At the ML-r2SCAN+rVV10 with HSE06 band edges level, I4/mmm Ba2ZrS4(001) on R-3m CuInO2(01-12) shows a barrier height for holes going from Ba₂ZrS₄ to CuInO₂ of -0.39 eV.
At the ML-r2SCAN+rVV10 with HSE06 band edges level, tetragonal TlInTe₂(100)/rhombohedral ScCl₃(0001) shows a barrier height for holes going from TlInTe₂ to ScCl₃ of 3.44 eV.
At the ML-r2SCAN+rVV10 with HSE06 band edges level, rhombohedral LiRhO₂(0001)/orthorhombic SrZrO₃(001), coincidence cell 3 shows a barrier height for holes going from LiRhO₂ to SrZrO₃ of 1.62 eV.
At the ML-r2SCAN+rVV10 with HSE06 band edges level, cubic SnF₃(100)/cubic AgCl(110) shows a barrier height for holes going from SnF₃ to AgCl of -1.34 eV.
At the ML-r2SCAN+rVV10 with HSE06 band edges level, cubic LiBr(110)/orthorhombic As₂SO₆(001) shows a barrier height for holes going from LiBr to As₂SO₆ of 1.28 eV.
At the ML-r2SCAN+rVV10 with HSE06 band edges level, R-3m CuAlO2(01-12) on Pmn21 Te2SO7(010) shows a barrier height for holes going from CuAlO₂ to Te₂SO₇ of 3.57 eV.
At the ML-r2SCAN+rVV10 with HSE06 band edges level, tetragonal Ba₃In₂O₆(001)/cubic pyrochlore Ca₂Ta₂O₇(110) shows a barrier height for holes going from Ba₃In₂O₆ to Ca₂Ta₂O₇ of -0.36 eV.
According to ML-r2SCAN+rVV10 with HSE06 band edges, cubic NaBr(100)/tetragonal BaTe₃(100) has a barrier height for holes going from NaBr to BaTe₃ of -1.56 eV.
At the ML-r2SCAN+rVV10 with HSE06 band edges level, P21/c La2Si2O7(011) on P21/c Ba2TiO4(10-1) shows a barrier height for holes going from La₂Si₂O₇ to Ba₂TiO₄ of -0.19 eV.
At the ML-r2SCAN+rVV10 with HSE06 band edges level, cubic SrZrO₃(100)/orthorhombic Ag₂SiS₃(100) shows a barrier height for holes going from SrZrO₃ to Ag₂SiS₃ of -0.84 eV.
At the ML-r2SCAN+rVV10 with HSE06 band edges level, tetragonal Ba₂OTe(001)/rhombohedral B₆P(101̄1) shows a barrier height for holes going from Ba₂OTe to B₆P of 0.47 eV.
According to ML-r2SCAN+rVV10 with HSE06 band edges, Fm-3m NaF(100) on I4/mmm Bi2O2Se(103) has a barrier height for holes going from NaF to Bi₂O₂Se of -3.82 eV.